Machine-learning estimates for real and hypothetical materials (not calculations):

| Compound | Symmetry | Case | Functional | Remark | Result |
|---|---|---|---|---|---|
| BiRu/a-ZrO2 interface, interfacial oxygen 7 nm⁻² | - | - | ML-DFT-r2SCAN | a learned potential made the glass; this method failed a lab check | effective work function 4.96 eV |
| Y3Al5O12 (110)/PtP2 (100) junction | - | - | ML-r2SCAN+rVV10 with HSE06 band edges | - | valence offset (film less substrate) -2.97 eV |
| I4/mcm Hf2Si(101) on F-43m ZnSe(110) | - | - | ML-r2SCAN+rVV10 with HSE06 band edges | this method failed a lab check | electron barrier 0.68 eV |
| AlPt4Pd4 | I4/mmm, #139 | neutral V_{Pt}, Pt-rich | ML-DFT-r2SCAN | - | defect formation energy 1.20 eV |